Estimated by a model fitted to DFT

According to ML-predicted r2SCAN, O hopping via vacancies in SiC (P63mc) (4H, on C's site, paired with a vacancy of C, charge +1) has an energy barrier for diffusion (excluding formation) of 3.68 eV.

At the ML-HSE06 level, the nearest-neighbour configuration of the Ti_Hf substitutional defect and Be on the Hf sublattice in monoclinic HfO2 (P21/c) (remark: shallow levels aren't counted) shows a +2/+1 level, VBM-referenced of 0.31 eV.

At the ML-predicted HSE06 level, Cd substituting for Al next to Si substituting for Al in α-Al2O3 shows a charge-neutral pair binding energy of 7.27 eV.

According to ML-estimated HSE06, Cl on the O sublattice next to the Zn-on-In substitution in bixbyite In2O3 has a reaction energy gain for Cl_O(+1) + Zn_In(-1) → Cl_O–Zn_In(0) of 1.1 eV.

According to ML-estimated DFT-HSE06, a complex of a C substitutional on N and the vanadium interstitial in wurtzite gallium(III) nitride (P63mc) (remark: shallow levels aren't counted) has a (0/+1) CTL above the VBM of 2.66 eV.